Properties predicted by machine learning for known or invented materials (not first-principles results).

Compound	Theory	Remark	Valence band offset E$_{v}$(first layer) − E$_{v}$(second layer) [eV]
junction between β-In$_{0.25}$Ga$_{1.75}$O$_{3}$ and β-Al$_{1.5}$In$_{0.5}$O$_{3}$, pseudomorphic on β-Al$_{1.5}$In$_{0.5}$O$_{3}$(001)	an ML model of a dielectric-dependent hybrid + spin-orbit coupling	this method failed a lab check	0.28
junction between PbZr$_{0.25}$Ge$_{0.75}$O$_{3}$ and KNb$_{0.25}$Sb$_{0.75}$O$_{3}$, pseudomorphic on SrTiO$_{3}$(001)	an ML model of a dielectric-dependent hybrid + spin-orbit coupling	this method failed a lab check	1.32
junction between β-Al$_{1.25}$In$_{0.25}$Ga$_{0.5}$O$_{3}$ and β-AlIn$_{0.25}$Ga$_{0.75}$O$_{3}$, pseudomorphic on β-Ga$_{2}$O$_{3}$(001)	an ML model of a dielectric-dependent hybrid + spin-orbit coupling	this method failed a lab check	-0.08
junction between KTa$_{0.5}$Sb$_{0.5}$O$_{3}$ and SrZrO$_{3}$, pseudomorphic on Y$_{0.5}$Bi$_{0.5}$ScO$_{3}$(001)	an ML model of a dielectric-dependent hybrid + spin-orbit coupling	this method failed a lab check	-0.10
BaSn0.25Ti0.75O3/LaScO3 on SrTiO3(001)	an ML model of a dielectric-dependent hybrid + spin-orbit coupling	this method failed a lab check	-0.12
junction between β-AlGaO$_{3}$ and β-Al$_{0.75}$Ga$_{1.25}$O$_{3}$, pseudomorphic on β-Al$_{0.25}$In$_{0.25}$Ga$_{1.5}$O$_{3}$(001)	an ML model of a dielectric-dependent hybrid + spin-orbit coupling	this method failed a lab check	-0.05
junction between Ba$_{0.5}$Pb$_{0.5}$ZrO$_{3}$ and LaSc$_{0.75}$Y$_{0.25}$O$_{3}$, pseudomorphic on La$_{0.5}$Bi$_{0.5}$InO$_{3}$(001)	an ML model of a dielectric-dependent hybrid + spin-orbit coupling	this method failed a lab check	0.45
junction between Ba$_{0.5}$Sr$_{0.5}$Sn$_{0.5}$Ti$_{0.5}$O$_{3}$ and PbZr$_{0.75}$Sn$_{0.25}$O$_{3}$, pseudomorphic on LaAl$_{0.75}$Ga$_{0.25}$O$_{3}$(001)	an ML model of a dielectric-dependent hybrid + spin-orbit coupling	this method failed a lab check	-1.22
junction between BiAl0.75Sc0.25O3 and KNbO3 grown on SrTiO3(001)	an ML model of a dielectric-dependent hybrid + spin-orbit coupling	this method failed a lab check	0.68
junction between LaAl$_{0.25}$Lu$_{0.75}$O$_{3}$ and NaSbO$_{3}$, pseudomorphic on CaTiO$_{3}$(001)	an ML model of a dielectric-dependent hybrid + spin-orbit coupling	this method failed a lab check	1.54
junction between SrTiO$_{3}$ and BaSn$_{0.25}$Ti$_{0.75}$O$_{3}$, pseudomorphic on Ba$_{0.5}$Sr$_{0.5}$HfO$_{3}$(001)	an ML model of a dielectric-dependent hybrid + spin-orbit coupling	this method failed a lab check	0.37
junction between BiScO$_{3}$ and NaTa$_{0.5}$Nb$_{0.5}$O$_{3}$, pseudomorphic on BaTiO$_{3}$(001)	an ML model of a dielectric-dependent hybrid + spin-orbit coupling	this method failed a lab check	0.71
junction between BaHf$_{0.5}$Sn$_{0.5}$O$_{3}$ and AgNbO$_{3}$, pseudomorphic on LSAT(001)	an ML model of a dielectric-dependent hybrid + spin-orbit coupling	this method failed a lab check	-1.36
junction between PbSn$_{0.75}$Ti$_{0.25}$O$_{3}$ and CaHfO$_{3}$, pseudomorphic on NdGaO$_{3}$(001)	an ML model of a dielectric-dependent hybrid + spin-orbit coupling	this method failed a lab check	0.96
junction between LaAl$_{0.75}$Sc$_{0.25}$O$_{3}$ and CaSnO$_{3}$, pseudomorphic on SrZr$_{0.25}$Ti$_{0.75}$O$_{3}$(001)	an ML model of a dielectric-dependent hybrid + spin-orbit coupling	this method failed a lab check	0.77
junction between SrZrO$_{3}$ and CaTiO$_{3}$, pseudomorphic on NdScO$_{3}$(001)	an ML model of a dielectric-dependent hybrid + spin-orbit coupling	this method failed a lab check	-0.69